perovskite BiInO3 [Pna2_1] was studied in ML-r2SCAN with spin–orbit coupling, where its conduction spin splitting equals 74.1 meV.